Estimated by a model fitted to DFT

Calculations on Fm-3m VH2(110) on I4/m Nb4N5(100) with ML-predicted r²SCAN+rVV10 yield a work of separation of 2.3 J/m².

Calculations on the TiN (100) [Fm$\bar{3}$m]/Co$_{2}$B (110) [I4/mcm] interface with ML-predicted r²SCAN+rVV10 yield a work of separation of 2.91 J/m².

With ML-predicted r²SCAN+rVV10, we obtain for the YAg (110) [Pm$\bar{3}$m]/Cu$_{3}$Ge (001) [Pmmn] interface a work of separation of 2.51 J/m².

Calculations on the YSi$_{2}$ (11$\bar{2}$0) [P6/mmm]/FeRh (100) [Pm$\bar{3}$m] interface with ML-predicted r²SCAN+rVV10 yield a work of separation of 3.1 J/m².

With ML-predicted r²SCAN+rVV10, we obtain for the TaRu (101) [P4/mmm]/Ti$_{5}$Si$_{3}$ (0001) [P6$_{3}$/mcm] interface a work of separation of 4.1 J/m².

With ML-predicted r²SCAN+rVV10, we obtain for Fddd Sc2Te3(001) on P4mm PbTiO3(100) a work of separation of 0.92 J/m².

Calculations on the KNdS$_{2}$ (0001) [R$\bar{3}$m]/RbYS$_{2}$ (0001) [R$\bar{3}$m] interface with ML-predicted r²SCAN+rVV10 yield a work of separation of 1.21 J/m².

Calculations on Pnma TiSi(210) on P42/mnm MnF2(100) with ML-predicted r²SCAN+rVV10 (remark: this method failed a lab check: work of separation) yield a work of separation of 1.06 J/m².

Calculations on the TiRe (111) [Pm$\bar{3}$m]/TiRu (111) [Pm$\bar{3}$m] interface with ML-predicted r²SCAN+rVV10 yield a work of separation of 7.26 J/m².

Calculations on the Nb$_{5}$Si$_{3}$ (101) [I4/mcm]/TiC (100) [Fm$\bar{3}$m] interface with ML-predicted r²SCAN+rVV10 yield a work of separation of 2.83 J/m².

With ML-predicted r²SCAN+rVV10, we obtain for Pmmn CuTe(001) on P-3m1 MgBe2N2(0001) (remark: this method failed a lab check: work of separation) a work of separation of 0.28 J/m².

With ML-predicted r²SCAN+rVV10, we obtain for the Sr (10$\bar{1}$1) [P6$_{3}$/mmc]/Mo$_{5}$Si$_{3}$ (110) [I4/mcm] interface a work of separation of 2.15 J/m².

With ML-predicted r²SCAN+rVV10, we obtain for the ScB$_{12}$ (110) [Fm$\bar{3}$m]/NbIr (101) [P4/mmm] interface a work of separation of 4.52 J/m².

Calculations on the CdSe (10$\bar{1}$0) [P6$_{3}$mc]/CaTiSiO$_{5}$ (100) [P2$_{1}$/c] interface with ML-predicted r²SCAN+rVV10 yield a work of separation of 0.55 J/m².

With ML-predicted r²SCAN+rVV10, we obtain for P63/mmc Ti2AlC(0001) on R3m KBrO3(11-20) (remark: this method failed a lab check: work of separation) a work of separation of 8.2 J/m².

With ML-predicted r²SCAN+rVV10, we obtain for P63/m Si3N4(10-10) on F-43m AgI(110) a work of separation of 0.67 J/m².

Calculations on the W (111) [Pm$\bar{3}$n]/SrZn$_{2}$P$_{2}$ (0001) [P$\bar{3}$m1] interface with ML-predicted r²SCAN+rVV10 (remark: this method failed a lab check: work of separation) yield a work of separation of 3.38 J/m².

Calculations on the TbHg (111) [Pm$\bar{3}$m]/CsH (100) [Fm$\bar{3}$m] interface with ML-predicted r²SCAN+rVV10 (remark: this method failed a lab check: work of separation) yield a work of separation of 0.84 J/m².

With ML-predicted r²SCAN+rVV10, we obtain for the TiSe (10$\bar{1}$0) [P6$_{3}$/mmc]/MgMoO$_{4}$ (110) [C2/m] interface (remark: this method failed a lab check: work of separation) a work of separation of 0.22 J/m².

Calculations on the SrCl$_{2}$ (111) [Fm$\bar{3}$m]/CdSe (110) [F$\bar{4}$3m] interface with ML-predicted r²SCAN+rVV10 yield a work of separation of 0.36 J/m².

Calculations on the Hf$_{2}$Te (001) [C2/m]/YB$_{12}$ (100) [Fm$\bar{3}$m] interface with ML-predicted r²SCAN+rVV10 yield a work of separation of 1.79 J/m².

Calculations on the IrO$_{2}$ (101) [P4$_{2}$/mnm]/WB$_{2}$ (0001) [P6$_{3}$/mmc] interface with ML-predicted r²SCAN+rVV10 yield a work of separation of 5.32 J/m².

Calculations on the Y$_{2}$C (0001) [R$\bar{3}$m]/VIr$_{3}$ (111) [Pm$\bar{3}$m] interface with ML-predicted r²SCAN+rVV10 yield a work of separation of 3.87 J/m².

With ML-predicted r²SCAN+rVV10, we obtain for the NbGa$_{3}$ (001) [I4/mmm]/InN (11$\bar{2}$0) [P6$_{3}$mc] interface (remark: this method failed a lab check: work of separation) a work of separation of 2.02 J/m².

Calculations on P-3m1 Ti2O(10-10) on I-4 Ni3P(101) with ML-predicted r²SCAN+rVV10 yield a work of separation of 4.85 J/m².

Calculations on the NiB (110) [Cmcm]/SrTiO$_{3}$ (100) [Pm$\bar{3}$m] interface with ML-predicted r²SCAN+rVV10 (remark: this method failed a lab check: work of separation) yield a work of separation of 1.67 J/m².

With ML-predicted r²SCAN+rVV10, we obtain for a Mg (0001)/W$_{2}$C (111) stack (remark: this method has passed no lab check, and failed one on pairs that react) a work of separation of 2.48 J/m².

With ML-predicted r²SCAN+rVV10, we obtain for a Ni (111)/Ga-terminated Ti$_{2}$GaC (0001) stack (remark: this method has passed no lab check, and failed one on pairs that react) a work of separation of 4.27 J/m².

With ML-predicted r²SCAN+rVV10, we obtain for a Pd (001)/MoSi-terminated Mo$_{3}$Si (001) stack (remark: this method has passed no lab check, and failed one on pairs that react) a work of separation of 4.39 J/m².

With ML-predicted r²SCAN+rVV10, we obtain for the Bi$_{4}$Se$_{3}$ (0001) [R$\bar{3}$m]/YSi$_{2}$ (103) [I4$_{1}$/amd] interface a work of separation of 0.54 J/m².

Calculations on the B$_{13}$C$_{2}$ (0001) [R$\bar{3}$m]/BaAg$_{5}$ (0001) [P6/mmm] interface with ML-predicted r²SCAN+rVV10 yield a work of separation of 2.45 J/m².

With ML-predicted r²SCAN+rVV10, we obtain for C2/m CoGe(001) on Fd-3m Si(111) (remark: this method failed a lab check: work of separation) a work of separation of 3.37 J/m².